Task: estimate the ML model of the study of adsorption in HSE06 (starting from r2SCAN+rVV10's structures) result for the tetragonal ZnCdTe2 (1 0 2) surface in I-42d.
Answer: energy of oxygen adsorption with the Heyd–Scuseria–Ernzerhof (HSE06) functional 2.2 eV

Q: What does ML-HSEsol give for tetragonal InSe2I5 in I4/mcm?
A: The heat of formation is -0.2 eV/atom.

Task: estimate the ML-r2SCAN meta-GGA result for a-HfO2 with a crystalline Ta3ZrC4 overlayer (remark: a learned potential made the glass).
Answer: work of separation W_sep without relaxation 1.9 J m⁻²

Q: What does ML-r2SCAN meta-GGA give for monoclinic MoSc2Ba3O9 in C2/c?
A: The hole eff. mass is 2.7 mₑ.

Task: estimate the ML-r2SCAN meta-GGA result for the tetragonal K2SCl4 (1 1 1) surface in P4/mmm.
Answer: specific surface energy 0.1 J m⁻²

Task: estimate the ML-r2SCAN meta-GGA result for BaCo2 in Fd-3m.
Answer: modulus of rigidity 14 GPa

Task: estimate the ML-DD-RSH-CAM result for Al_Si in triclinic SnTiCa2Si2O10 in P-1 (remark: further charges may be stable).
Answer: E(0/-1) - E_VBM 2.2 eV

Task: estimate the ML-r2SCAN+rVV10 result for Na7Li14AcGd7I45 in P1.
Answer: heat of formation -1.5 eV/atom

Task: estimate the ML-r2SCAN meta-GGA result for the Ta host with Fe solute at T = 550 K.
Answer: GB segregation free energy -0.9 eV

Task: estimate the ML-HSE06 hybrid DFT result for trigonal Pb4HfMg3I18 in P3.
Answer: estimated band-gap energy 3.0 eV

Task: estimate the ML model of a dielectric-dependent hybrid + SOC result for β-Al1.5In0.25Ga0.25O3/β-AlIn0.25Ga0.75O3, (−201) orientation, at the in-plane lattice constant of β-AlGaO3 (remark: this method failed a lab check).
Answer: valence band discontinuity ΔEv (positive if higher in β-Al1.5In0.25Ga0.25O3) -0.1 eV

Q: What does an ML model of a dielectric-dependent hybrid + SOC give for PbHf0.25Ti0.75O3/PbHfO3, (001) orientation, at the in-plane lattice constant of GdScO3 (remark: this method failed a lab check)?
A: The conduction band discontinuity ΔEc (positive if higher in PbHfO3) is 0.7 eV.